| compound | functional | remark | E-modulus [GPa] |
|---|---|---|---|
| amorphous Co78B16W6 | ML-DFT (r2SCAN) | a learned potential made the glass; the modulus is about 15% above a fully relaxed glass's | 179 |